To the reader: each result here is what a machine-learned model estimates the named functional would give, not a calculation or measurement. Some random noise has been added.

Surrogate HSE06 association energy (energy released on pairing, with all species neutral) for a defect pair in Si (Fd-3m) with the Cl interstitial next to one Al atom in an interstitial position: 0.7 eV.
With the surrogate HSE06 functional, the incremental binding energy (separate cluster and interstitial minus the combined complex, all neutral) for the Ag interstitial bound to a vacancy decorated with two C on adjacent substitutional sites in Ge works out to about 3.9 eV.
Result for a monovacancy with one Sn and one S substituted in its first shell in Ge, surrogate HSE06 level, total neutral-cluster binding energy: 2.8 eV.
Here the binding energy (energy released when two neutral defects form a neutral pair) for the Zr_Si substitutional defect and substitutional As side by side in silicon is given by surrogate HSE06 as about 0.7 eV.
When an extra Cl atom between lattice sites immediately neighbouring substitutional Si on the Ge site in germanium is treated with surrogate HSE06, the complex binding energy (sum of the two neutral formation energies minus that of the neutral pair) is about 0.17 eV.
Surrogate HSE06 puts the binding energy (separated minus paired, all defects neutral) for the nearest-neighbour configuration of one Co atom in an interstitial position and Sb on the Ge sublattice in SiGe (F-43m) at -0.1 eV.
The table lists the surrogate HSE06 pair binding strength (energy by which the neutral pair lies below its separate neutral constituents) for a single Ga atom replacing Ge with Ag on the Ge sublattice as its nearest neighbour in Ge (Fd-3m) as -0.2 eV.
For the dopant-decorated vacancy Sb3BV in Si, we find the surrogate HSE06 overall cluster binding energy (all species neutral, positive when more stable than the fully separated parts) to be 5.2 eV.
The predicted pair dissociation energy (energy needed to split the neutral pair into isolated neutral defects) for an extra B atom between lattice sites adjacent to Fe occupying one Ge site in Ge, using surrogate HSE06, is about 2.4 eV.
In this work, the pairing energy (isolated neutral defects minus neutral pair, positive if bound) for a pair of adjacent defects in silicon comprising substitutional Sr and Zn occupying one Si site at the surrogate HSE06 level is 1.9 eV.
Using surrogate HSE06, we find that the defect-defect binding energy for B at a site normally held by Ge and one Cr atom in an interstitial position on neighbouring sites in SiGe, ordered as zinc blende (the real alloy is random) (remark: all defects neutral) is 1.39 eV.
The entry for a vacancy decorated with three Te and one Sn on adjacent substitutional sites in Si records the surrogate HSE06 overall cluster binding energy (all species neutral, positive when more stable than the fully separated parts) as 9.0 eV.
Method: surrogate HSE06; property: trap binding energy (last interstitial only, all species neutral, positive if trapped); structure: Si (Fd-3m) containing the Ag interstitial attached to the vacancy-centred MgV cluster; value: 3.6 eV.
